# Estimates from a network trained on simulations

Within an ML model of a dielectric-dependent hybrid with spin–orbit coupling, the KNbxSb1−xO3 (x = 0.25)/lanthanum scandate heterojunction, pseudomorphic on SrTiO3(001) (remark: this method failed a lab check) is found to have an electron barrier from the first layer into the second of 3.48 eV.
Within ML-DFT-r2SCAN, AuBaCeIrPt5Ru3 (Amm2, orthorhombic) is found to have a plasma frequency of 3.27 eV.
Within ML-DFT-r2SCAN, a BLiSiTe4(101) slab (Pm, monoclinic) is found to have a surface energy of 0.20 J/m2.
Ge2KScSe6 (Cc, monoclinic) was studied in ML-r2SCAN+rVV10, where its shear modulus equals 11.4 GPa.